LaIn<sub>0.75</sub>Sc<sub>0.25</sub>O<sub>3</sub>–Pb<sub>0.5</sub>Sr<sub>0.5</sub>ZrO<sub>3</sub> heterointerface grown on SrZr<sub>0.5</sub>Sn<sub>0.5</sub>O<sub>3</sub>(001)
functional: an ML model of a dielectric-dependent hybrid + spin-orbit coupling
remark: this method failed a lab check
conduction band offset ΔE<sub>c</sub> (positive if lower in LaSc<sub>0.25</sub>In<sub>0.75</sub>O<sub>3</sub>): -0.56 eV

β-Ga<sub>1.5</sub>Al<sub>0.5</sub>O<sub>3</sub>–β-Al<sub>1.25</sub>In<sub>0.5</sub>Ga<sub>0.25</sub>O<sub>3</sub> heterointerface grown on β-Al<sub>1.25</sub>In<sub>0.25</sub>Ga<sub>0.5</sub>O<sub>3</sub>(001)
functional: an ML model of a dielectric-dependent hybrid + spin-orbit coupling
remark: this method failed a lab check
conduction band offset ΔE<sub>c</sub> (positive if lower in β-Al<sub>0.5</sub>Ga<sub>1.5</sub>O<sub>3</sub>): 0.01 eV